Learned estimates of DFT results for known or invented materials (not first-principles results):

Calculations on the AlGaAs2(110)/HfMo2 interface with ML-r²SCAN with HSE06 band edges (remark: this method failed a lab check) yield a Schottky barrier to the conduction band of 0.7 eV. With an ML model of a learned potential, we obtain for amorphous silicon strontium oxynitride (Sr/(Si+Sr) = 0.14, N/(N+O) = 0.24) a dens. of 2.8 g/cc. With ML-r²SCAN+rVV10, we obtain for amorphous Si28Ge19Te53 (remark: a learned potential made the glass) a dens. of 4.6 g/cc. With ML-HSE06 hybrid DFT, we obtain for Ti4Si4HIrO16 (space group Cm, monoclinic) an estimated band gap of 2.0 eV. With ML-r²SCAN+rVV10 with HSE06 band edges, we obtain for monoclinic Gd3BiO3(100) covered by tetragonal BaTe2(112) (remark: 4f levels left out) a valence-band edge of BaTe2 above that of Gd3BiO3 of -1.2 eV. With ML-HSE06 hybrid DFT, we obtain for the (001) surface of Pb2Sn4O9F2 (space group C2/m) (from the bulk band edges) an ionization potential of 7.0 eV. With ML-HSE06 + SOC, we obtain for the In0.625Al0.1875Ga0.1875As/Al0.125Ga0.875Sb heterojunction, coherently strained to (001)-oriented InP (remark: this method failed a lab check) a conduction-band edge of Al0.125Ga0.875Sb above that of In0.625Al0.1875Ga0.1875As of 0.8 eV. With ML-r²SCAN with HSE06's shift, we obtain for amorphous silicon barium oxynitride (Ba/(Si+Ba) = 0.29, N/(N+O) = 0.4) (remark: a learned potential made the glass; this method failed a lab check) an estimated Eg (Tauc) of 4.7 eV.